Estimates, from a fitted model

For each compound: ML-estimated band gap [eV]; ML-estimated volume modulus [GPa]; ML-estimated volume per atom [Å³]
Mn2SiS6 2.09 58 18.93
ScAsO4 5.57 175 11.30
Si0.85Ge0.15S2 3.56 23.2 23.9
Ag2SrGeTe4 0.83 32.1 30.2
NaSb0.95Ge0.05S2 1.76 24.0 24.2
Ba6Zn6Mo2Cl6O15 3.68 55 18.82
SrHfAlN3 2.92 146 13.46
Zn0.05Mg0.95SnN2 2.35 131 13.62